Crystal, Symmetry, Theory, Stiffness matrix element C12 [GPa]
Rb8SnTe3I18Br6, "I4/m, no. 87", ML-r2SCAN+rVV10, 8
PtGaIrO6, C2/c, ML-r2SCAN+U, 161
C5H12CdCl3N, "Cc, no. 9", ML-r2SCAN+rVV10, 13
Zr2CuV, "P21/m, no. 11", ML-DFT-r2SCAN, 85
CaNbCrCu4Se7, "C2221, no. 20", ML-DFT-r2SCAN, 25
PtVSn, "F-43m, no. 216", ML-DFT-r2SCAN, 109
SrAgGaAl2, I4/mmm, ML-DFT-r2SCAN, 23
Sr11Al2Ge8, I4/mmm, ML-DFT-r2SCAN, 19
Hf6InPt2, "P4/m, no. 83", ML-DFT-r2SCAN, 112
Zr5Cu3Ag24Pt3, "Cm, no. 8", ML-DFT-r2SCAN, 98
Ti10SnSb6, "P-31m, no. 162", ML-DFT-r2SCAN, 91
PrPd3Al9, "R32, no. 155", ML-DFT-r2SCAN, 63
NiHf2N2, "P-3m1, no. 164", ML-DFT-r2SCAN, 162
RuIr2Ga4, R-3m, ML-DFT-r2SCAN, 163
Hf2O(AsO4)2, R-3m, ML-DFT-r2SCAN, 77
Fr3Cs3Co4F14, I4/mmm, ML-r2SCAN+U, 34
SrMg2CuF8, "Cmmm, no. 65", ML-DFT-r2SCAN, 22
Sr3Ga2, "Cm, no. 8", ML-DFT-r2SCAN, 16
Sc7Ag2TeS, "I4/mmm, no. 139", ML-DFT-r2SCAN, 52
PtAl2, "Fm-3m, no. 225", ML-DFT-r2SCAN, 119
PbS2, Pa-3, ML-r2SCAN+rVV10, 48
TiVCrHf, "F-43m, no. 216", ML-DFT-r2SCAN, 69
AgGe2Mo6AsPt, P-3m1, ML-DFT-r2SCAN, 151
Zr3TiBiAsIr, "P63/mmc, no. 194", ML-DFT-r2SCAN, 98
Sc3Sn3Al2, "Pmmm, no. 47", ML-DFT-r2SCAN, 55
Fe5Co25Pd4Rh6, "P4mm, no. 99", ML-DFT-r2SCAN, 138
NiGeSb, "C2, no. 5", ML-r2SCAN+rVV10, 66
V2As, "P-3m1, no. 164", ML-DFT-r2SCAN, 100
Y5TiTe4, "I4/m, no. 87", ML-r2SCAN+rVV10, 37
SrAuNbGa2, "I-4m2, no. 119", ML-DFT-r2SCAN, 61
Ba3Cu4, "Immm, no. 71", ML-DFT-r2SCAN, 18
Zn14Cu5Hg9Pd15, "Pmm2, no. 25", ML-DFT-r2SCAN, 100